# Learned estimates of DFT results for possibly hypothetical materials (not calculations)

According to ML-r2SCAN with hybrid band edges, the single-layer MoS2/a-Nb0.7Be0.3O2.05 interface (remark: a learned potential made the glass; this method failed a lab check) has a CBO (Nb0.7Be0.3O2.05 minus MoS2) of 0.72 eV.
According to ML-HSE06 hybrid DFT, O vacancy in C14H8Pd2N6O [C2/c] (remark: further charges may be stable) has an acceptor ionization energy (−/0) of 2.33 eV.
At the ML-r2SCAN meta-GGA level, rhombohedral HfV6Sn4 [R-3m, No. 166] shows a bare plasma frequency ωpl of 2.00 eV.
At the ML-r2SCAN meta-GGA level, the a-Al2O3–crystalline Pt3Nb interface, with 7 interfacial O atoms per nm² (remark: a learned potential made the glass; this method failed a lab check) shows a gate electrode EWF of 5.98 eV.
According to ML-r2SCAN+rVV10, amorphous arsenic-tellurium-selenium-sulfur (51 at.% As, 27 at.% Te, 11 at.% Se and 11 at.% S) (remark: a learned potential made the glass) has a Young's modulus of 19.1 GPa.
At the ML-r2SCAN meta-GGA level, cubic RhAgGe [F-43m, No. 216] shows a modulus of rigidity (G) of 23.1 GPa.
According to an ML model of a dielectric-dependent hybrid with spin–orbit coupling, the KNbO3–Ag0.5K0.5NbO3 heterointerface on LSAT(001) (remark: this method failed a lab check) has an Ev(KNbO3) - Ev(K0.5Ag0.5NbO3) of -0.67 eV.
According to ML-r2SCAN meta-GGA, tetragonal Ti5S4 [I4/m, No. 87] has a ħω_p (r²SCAN) of 2.18 eV.
According to ML-r2SCAN+rVV10 with HSE06 band edges, monolayer PdSe2 on Au(100) (remark: this method failed a lab check) has an n-type Schottky barrier height of 0.80 eV.
According to ML-r2SCAN meta-GGA, Pb3Cr on amorphous ZrO2 (remark: a learned potential made the glass) has a work of separation with slabs frozen at the interface geometry of 0.41 J/m².
According to ML-r2SCAN meta-GGA, the a-ZrO2–largely disordered YOs interface (remark: a learned potential made the glass; this method failed a lab check) has a gate electrode EWF of 3.49 eV.
According to ML-r2SCAN+rVV10, amorphous Hf21.9Sc8.4Zr3.3Y2.9O55.9N7.6 (remark: a learned potential made the glass) has a density of 7.75 g cm⁻³.
According to ML-HSE06 hybrid DFT, monoclinic Ti2Ag2Ge6Te2O23 [Cc, No. 9] has an electronic dielectric constant of 3.57.
According to ML-r2SCAN+rVV10, amorphous Mg58Lu28La14 oxide (remark: a learned potential made the glass) has a Young's modulus of 110 GPa.
At the ML-r2SCAN+rVV10 level, a monoclinic CuOPd·Pd2O(110) slab [C2/m, No. 12] shows an E_surf of 1.40 J/m².
At the ML-r2SCAN+rVV10 level, trigonal CsCdInCl6 [P312, No. 149] shows an effective mass of a hole (m*h) of 11.3 m_0.
According to ML-r2SCAN+rVV10 with HSE06 band edges, Al_Ge in orthorhombic ordered K0.5Rb0.5GeS [Cmc21, No. 36] (remark: further charges may be stable) has an acceptor ionization energy (−/0) of 0.88 eV.
At the ML-r2SCAN meta-GGA level, tetragonal Cr2Zn3 [I4/mmm, No. 139] shows a compression modulus of 99 GPa.
According to ML-r2SCAN+rVV10, trigonal KC5 [P-3m1, No. 164] has a formation energy from the elements of -0.03 eV/atom.
At the ML-r2SCAN+D3 level, amorphous silicon-antimony-selenium (13 at.% Si, 41 at.% Sb and 46 at.% Se) (remark: a learned potential made the glass) shows a ΔE_form of -0.16 eV/atom.
At the ML model of a dielectric-dependent hybrid with spin–orbit coupling level, Sr0.5Ca0.5HfO3/KTa0.5Sb0.5O3 on KTa0.5Sb0.5O3(001) (remark: this method failed a lab check) shows an Ec(KTa0.5Sb0.5O3) - Ec(Sr0.5Ca0.5HfO3) of -1.58 eV.
According to ML-r2SCAN with HSE06 band edges, ScSn2 on AlN(0001) (remark: this method failed a lab check) has an n-type Schottky barrier height of 2.41 eV.
According to ML-r2SCAN+rVV10 with HSE06 band edges, Mg_Ga in monoclinic CuGaTeSe [Cc, No. 9] (remark: further charges may be stable) has an acceptor ionization energy (−/0) of 0.01 eV.
At the ML model of the study of adsorption in HSE06 (starting from r2SCAN's structures) level, a tetragonal BePtS2(100) slab [P42/mmc, No. 131] shows an E_ads of CO (HSE06) of -1.33 eV.
According to ML-r2SCAN meta-GGA, an orthorhombic NiS2O5(010) slab [Pbcn, No. 60] (from the bulk band edges) has an ionization potential (IP) of 7.35 eV.
According to ML-r2SCAN meta-GGA, an orthorhombic CaVO3Cl(100) slab [Pnma, No. 62] (from the bulk band edges) has an ionization potential (IP) of 8.08 eV.
At the ML-r2SCAN meta-GGA level, an orthorhombic ScMg2Bi(101) slab [Ibam, No. 72] shows an E_surf of 0.64 J/m².
According to ML-RPBE, an orthorhombic TiZnGa2(001) slab [Pmma, No. 51] has a ΔE_N (RPBE) of -0.43 eV.
According to ML-r2SCAN+rVV10, amorphous B17.5Si16.6Mg6.5O46.3N13.1 (remark: a learned potential made the glass) has a density of 2.32 g cm⁻³.
According to ML-r2SCAN meta-GGA, BaZn2 [C2/m] has a bare plasma frequency ωpl of 3.16 eV.
At the ML-r2SCAN meta-GGA level, tetragonal TiIr2O6 [P-421m, No. 113] shows a modulus of rigidity (G) of 100 GPa.
According to ML-r2SCAN with HSE06 band edges, N_i in monoclinic Zr2N2Te [Cc, No. 9] (optimal growth conditions for forming the defect) (remark: further charges may be stable) has a midgap formation energy of 3.17 eV.